Ba$_{2}$VH$_{6}$ in Fm$\bar{3}$m, no. 225 was studied in ML-DFT (r2SCAN), where its MFA critical temperature T$_{c}$ equals 34 K.